Machine-learning estimates, not calculations

Crystal  Symmetry  System  Theory  Result
2H-AlN  -  Ta-for-Al substitution paired with an Y-for-Al substitution  ML-predicted HSE  E_b (> 0 is attractive) for (Ta_Al-Y_Al)^{1+} formed from Ta_Al^{1+} + Y_Al^{0} 0.27 eV
anatase (TiO2)  -  Al-for-Ti substitution paired with a Sn-for-Ti substitution  estimated HSE  E_b (> 0 is attractive) for (Al_Ti-Sn_Ti)^{0} formed from Al_Ti^{0} + Sn_Ti^{0} 0.08 eV
wurtzite ZnO  -  F interstitial defect paired with a H interstitial defect  ML-predicted HSE  E_b (> 0 is attractive) for E_F at the CBM 1.09 eV
zinc-blende GaP  F-43m  Cd on Ga's site next to In on Ga's site  surrogate HSE  E_b (> 0 is attractive) for (Cd_Ga-In_Ga)^{1-} formed from Cd_Ga^{1-} + In_Ga^{0} -0.01 eV